Surrogate-model predictions

According to estimated HSE06, an interstitial vanadium atom paired with a germanium substitutional on aluminum in alpha-Al2O3 [#167] has a complex binding energy ((Ge_{Al}–vanadium_{i})[-] from Ge_{Al}[-] + vanadium_{i}[0], positive means attraction) of 1.53 eV.